ML-r2SCAN meta-GGA predicts that the scandium gallium bismuth sulfide Sc4GaBi2S [Pca2_1] has a K_0 of 72 GPa.